Surrogate-model predictions

estimated r²SCAN+rVV10 gives the Hf3AlN(010)/Sc2C(0001) interface a work of separation of 2.87 J/m². estimated r²SCAN+rVV10 gives the PaAs(100)/Mg2Sn(110) interface (remark: this method failed a lab check: work of separation) a work of separation of 0.98 J/m². estimated r²SCAN+rVV10 gives the Nb3Te4(10-10)/fcc Co(111) interface a work of separation of 1.86 J/m². estimated r²SCAN+rVV10 gives the MgTe2(110)/BaSnO3(110) interface a work of separation of 1.07 J/m². estimated r²SCAN+rVV10 predicts that the VIr3(110)/hexagonal NbN(10-10) interface has a work of separation of 3.26 J/m². estimated r²SCAN+rVV10 gives the Pd3S(001)/CoAl(110) interface a work of separation of 2.74 J/m². estimated r²SCAN+rVV10 gives Ru(0001) in contact with rock salt-type ZrN(110) (remark: this method has passed no lab check, and failed one on pairs that react) a work of separation of 3.89 J/m². estimated r²SCAN+rVV10 gives Fm-3m Co(110) on Fm-3m Pb(100) a work of separation of 2.38 J/m². estimated r²SCAN+rVV10 predicts that the LaTe(100)/NbAs(001) interface has a work of separation of 2.1 J/m². estimated r²SCAN+rVV10 gives the Hf(10-10)/hexagonal GaN(10-10) interface (remark: this method failed a lab check: work of separation) a work of separation of 4.24 J/m². estimated r²SCAN+rVV10 gives the InF3(0001)/GaF3(0001) interface a work of separation of 1.72 J/m². estimated r²SCAN+rVV10 predicts that the Ni2Ge(100)/Tm(10-10) interface has a work of separation of 3.59 J/m². estimated r²SCAN+rVV10 predicts that the YbPd(110)/CdBr2(0001) [4H polytype] interface (remark: this method failed a lab check: work of separation) has a work of separation of 0.64 J/m². estimated r²SCAN+rVV10 predicts that the Pd3Sn(100)/ScNiSb(100) interface (remark: this method failed a lab check: work of separation) has a work of separation of 3.25 J/m². estimated r²SCAN+rVV10 predicts that La(111) in contact with B-ended aluminium diboride-type ScB2(11−21) (remark: this method has passed no lab check, and failed one on pairs that react) has a work of separation of 3.59 J/m². estimated r²SCAN+rVV10 gives the BaF2(110)/CsBr(110) interface a work of separation of 0.58 J/m². estimated r²SCAN+rVV10 predicts that Ca(111) in contact with SiC(110) (zinc blende type) (remark: this method failed its lab check) has a work of separation of 2.35 J/m². estimated r²SCAN+rVV10 gives the Ta2Ni(110)/ScAlN2(100) [wurtzite (11-20)] interface (remark: this method failed a lab check: work of separation) a work of separation of 3.58 J/m². estimated r²SCAN+rVV10 gives P63/mmc Dy(10-10) on I41/a BaWO4(001) (remark: this method failed a lab check: work of separation) a work of separation of 1.31 J/m². estimated r²SCAN+rVV10 gives the Ni(110)/KErS2(10-14) interface (remark: this method failed a lab check: work of separation) a work of separation of 1.46 J/m². estimated r²SCAN+rVV10 gives the Sr2SnS4(010)/Sr3GeO(100) interface a work of separation of 1.47 J/m². estimated r²SCAN+rVV10 predicts that the IrO2(100)/K2S(110) interface (remark: this method failed a lab check: work of separation) has a work of separation of 1.29 J/m². estimated r²SCAN+rVV10 gives R-3m RbYS2(10-14) on P-421m BaTe3(101) a work of separation of 0.52 J/m². estimated r²SCAN+rVV10 gives the Ti3B4(001)/orthorhombic CsPbBr3(010) interface (remark: this method failed a lab check: work of separation) a work of separation of 1.31 J/m².